Neither calculated nor measured, every value below is a machine-learned model's estimate of what the named method would find. Some random noise has been added.

The value we adopt for the estimated r2SCAN work of separation (relaxed, with the impurity staying on whichever surface gives the lower energy) of TiAl(101)/olivine-type BeAl2O4(101) with 6.2e14 N atoms per square centimetre between film and substrate (remark: not checked against measurements) is 1.6 J/m2.
Estimated HSE06 puts the interstitial binding energy (relative to the existing neutral cluster and a distant neutral interstitial, positive if bound) for the dopant-decorated vacancy B3V in silicon after capturing one Cu atom in an interstitial position at 3.1 eV.
The entry for the 1NN complex of Li on the Ga sublattice with a single C interstitial in GaP records the estimated HSE06 neutral-state binding energy as 1.96 eV.
Question: For a film of Ta(110) on N-ended ε-Fe2N-type Ta2N(-12-11) with an amount of N equivalent to 1/4 ML at the interface (remark: this method has passed no lab check, and failed one on pairs that react), what is the work of adhesion (energy per area to part the interface into relaxed surfaces, leaving the impurity where the energy is lower) in estimated r2SCAN+rVV10? Answer: 4.5 J/m2.
Using estimated r2SCAN, we find that the interfacial segregation energy (energy at the preferred interface site, taking the semiconductor interior as zero) for an extra Hf atom between lattice sites at the interface between Co (hcp) and Si(001) (remark: an idealized interface) is about -3.25 eV.
Checked the estimated HSE06 incremental interstitial binding energy for the Mn_i defect held at the S3V complex in germanium (remark: all defects neutral) and got about 2.5 eV.
For an overlayer of Hf(0001) on polar orthorhombic hafnia-type ZrO2(210) with Ti at a dose of 1.1e15 cm^-2 at the buried interface (remark: not checked against measurements), the relaxed work of separation (cost per unit area of detaching the film, with the impurity on the more favourable face) at the estimated r2SCAN level of theory is 2.5 J/m².
The estimated r2SCAN+rVV10 value of the relaxed separation work for Ru(0001) bonded to baddeleyite-type HfO2(001) with B at an areal density of 2.5 nm^-2 in between (remark: this method failed a lab check: a work of adhesion's change between two substrates) is 2.03 J/m².
Estimated HSE06 pairwise binding energy for the nearest-neighbour configuration of the Se_O substitutional defect and Ni occupying one Ge site in quartz-type GeO2 (remark: all defects neutral): about 2.2 eV.
Our estimated r2SCAN estimate of the segregation energy for the H interstitial at the interface of CaBi2 on SiGe(001) (remark: an idealized interface) is about -1.12 eV.
Estimated r2SCAN interface segregation energy for Al on a host lattice site in the interfacial region of amorphous Y0.8Al0.2O1.5/Si(001) (remark: an idealized interface; a learned potential made the glass): -0.7 eV.
If estimated r2SCAN is used for the Li/SiGe(001) heterointerface hosting the B_i defect (remark: an idealized interface), the resulting best-site segregation energy is -2.74 eV.
In this work, the neutral-pair binding energy (positive when the pair is more stable than its separate neutral parts) for zinc-blende BAs with substitutional Si on the As site sitting right next to one Si atom in place of a host B atom at the estimated HSE06 level is 1.7 eV.
For Fe(110) bonded to β-NaFeO2-type MgSiN2(100) with 1.1e15 N atoms per square centimetre in between (remark: this method failed its lab check), the estimated r2SCAN+rVV10 relaxed work of separation is about 1.8 J/m2.
Estimated HSE06 puts the pair binding strength (energy by which the neutral pair lies below its separate neutral constituents) for one Ba atom in place of a host Ge atom and a single H interstitial side by side in Ge at about 2.2 eV.
For a system consisting of the Ni(001)/HfO2(001) (baddeleyite structure) interface with 1.1e15 Cl atoms per square centimetre (remark: not checked against measurements), the estimated r2SCAN relaxed interfacial work of separation is 0.29 J/m².
We consider an interstitial Pt atom at the interface between ScB2 and Si(001) (remark: an idealized interface), for which the estimated r2SCAN segregation energy (best interface site versus semiconductor bulk, negative values favour pile-up) is about -3.0 eV.
